At the ML-HSE level, GaAl2(PO4)3 (30-1) (space group C2, monoclinic) (from the bulk band edges) shows a VBM depth below vacuum of 9.52 eV.
At the ML-r²SCAN level, Ca4Ti3Nb2O15 (space group R-3m, rhombohedral) shows a me* of 0.84 m_0.
At the ML-r²SCAN level, KNiAsO4 (space group R-3, rhombohedral) shows a bulk modulus B0 of 63 GPa.
According to ML-r²SCAN, Rb6CuSi2O8 (space group C2/m, monoclinic) (remark: without LO-TO splitting) has an ω_max(Γ) of 954 cm-1.
At the ML-HSE level, SrBi2Sc2O7 (space group R32, rhombohedral) shows a predicted bandgap of 4.22 eV.
At the ML-r²SCAN level, Zr3Bi2N2 (space group R-3m, rhombohedral) shows a predicted bandgap of 0.00 eV.
According to ML-HSE, Mg2Ti2AlGa3O12 (space group P-1, triclinic) has a predicted bandgap of 4.63 eV.
According to ML-r2SCAN+rVV10, amorphous As54Ge24S22 (remark: a learned potential made the glass) has a formation energy E_f of 0.00 eV/atom.
At the ML-r2SCAN+rVV10 level, amorphous SiO2-ZrO2-Lu2O3 (molar ratio 68.5:21:10.5) (remark: a learned potential made the glass) shows an elastic modulus (E) of 80 GPa.
At the ML-r2SCAN+rVV10 with HSE06 band edges level, antisite bismuth on the barium sublattice in Ba2BiTlS5 (space group Cmc2_1, orthorhombic) (remark: further charges may be stable) shows a trap level Et − Ev (1+/0) of 1.58 eV.
At the ML-r²SCAN level, amorphous SnO2-ZnO-WO3 (molar ratio 52:27:21) (remark: a learned potential made the glass) shows a static relative permittivity εr of 14.5.
At the ML-r2SCAN+rVV10 level, the Cu (100)–single-layer HfS2 interface shows an ideal work of separation (unrelaxed) of 1.08 J/m2.
At the ML-HSE level, Li8TiO6 (space group P6_3cm, hexagonal) shows a high-frequency dielectric constant of 2.83.
At the ML-r2SCAN with HSE06 band edges level, the ZrZn2–4H-SiC (000-1) interface (remark: this method failed a lab check) shows a Schottky barrier Φn of 1.61 eV.
According to an ML model of a dielectric-dependent hybrid + SOC, β-Al0.75In0.25GaO3/β-Al1.5In0.25Ga0.25O3 on β-Ga2O3(−201) (remark: this method failed a lab check) has a conduction band offset (β-Al1.5In0.25Ga0.25O3 relative to β-Al0.75In0.25GaO3) of 0.49 eV.
According to ML-r2SCAN+U, LiNiPO4 (space group C2/c) (at 300 K) has a lattice thermal conductivity κ_pure of isotopically pure material of 8.7 W/(m K).